Estimates for ideal, clean interfaces

formula; theory; work of separation [J m⁻²]
hexagonal YSi₂(112̄0) on a LiTl(110) substrate; ML-predicted r2SCAN+rVV10; 1.1
NdZn(100) on a Cu₆Sn₅(001) substrate; ML-predicted r2SCAN+rVV10; 2.5
I4/m Nb4N5(001) on I4/mmm In(110); ML-predicted r2SCAN+rVV10; 1
HfN(100) on a TiRe(100) substrate; ML-predicted r2SCAN+rVV10; 6.7